Rough figures, taken from calculations and perturbed at random.

Approximate HSE06 predicts the binding energy of the complex (positive if bound) for neutral defects for a F-on-O substitution adjacent to a Mg-on-Sc substitution in cubic scandium oxide (Ia-3) to be about 4.3 eV.
The approximate HSE06 number for the binding energy of the complex (positive if bound) for neutral defects of Mg on Zn's site next to interstitial H in InGaZnO4 (P2/m, an ordered alloy) is 0.2 eV.
Within approximate HSE06, the binding energy of the complex (positive if bound) for neutral defects for Ti on Mg's site next to interstitial H in MgO (Fm-3m) comes to about 2.1 eV.
Entry for a F-on-O substitution adjacent to a Si-on-Zr substitution in m-zirconia: approximate HSE06 binding energy of the complex (positive if bound) for neutral defects = about 0.58 eV.
Question: For an Al-on-Ti substitution adjacent to a Na-on-Sr substitution in antiferrodistortive strontium titanate (remark: sensitive to the host's soft mode; the perfect host can distort, which the reference lacks; the host may rearrange around Al_Ti–Na_Sr(0)), what is the binding energy of the complex (positive if bound) for neutral defects in approximate HSE06? Answer: 1.3 eV.
The binding energy of the complex (positive if bound) for neutral defects obtained with approximate HSE06 for F on O's site next to a vacancy of La in rhombohedral LaAlO3 (R-3c) is 5.01 eV.
In approximate HSE06, the binding energy of the complex (positive if bound) for neutral defects associated with a Ca-on-Al substitution adjacent to a Cl-on-O substitution in α-alumina is 7.99 eV.
The binding energy of the complex (positive if bound) for neutral defects that approximate HSE06 assigns to a Ga-on-Ti substitution adjacent to an O-site vacancy in rutile titanium dioxide (P42/mnm) (remark: sensitive to the host's soft mode) is 3.19 eV.
Here the binding energy of the complex (positive if bound) for neutral defects for a Sn-on-Ga substitution adjacent to a Ga-site vacancy in β-gallium oxide (C2/m) (remark: Sn_Ga–v_Ga can rearrange into a lower defect; v_Ga can rearrange into a lower defect) is given by approximate HSE06 as 3.3 eV.
In the approximate HSE06 description of N on O's site next to a vacancy of Al in rhombohedral LaAlO3 (R-3c), the binding energy of the complex (positive if bound) for neutral defects is about 3.9 eV.
The approximate HSE06 result for the binding energy of the complex (positive if bound) for neutral defects of B on Ga's site next to Sc on Ga's site in wurtzite GaN (P63mc) is 0.23 eV.
Estimated binding energy of the complex (positive if bound) for neutral defects for a P-on-N substitution adjacent to a S-on-N substitution in gallium nitride (approximate HSE06): about -0.16 eV.
Property: binding energy of the complex (positive if bound) for neutral defects; system: a vacancy of C next to interstitial H in C (Fd-3m); approximate HSE06 value: about 6.3 eV.
For the binding energy of the complex (positive if bound) for neutral defects of a La-on-Ca substitution adjacent to a F interstitial in alpha-calcium fluoride, approximate HSE06 yields 7.3 eV.
Approximate HSE06 predicts the binding energy of the complex (positive if bound) for neutral defects for a C-on-Si substitution adjacent to a Hf-on-Si substitution in α-quartz silica (remark: C_Si–Hf_Si can rearrange into a lower defect) to be about 0.81 eV.
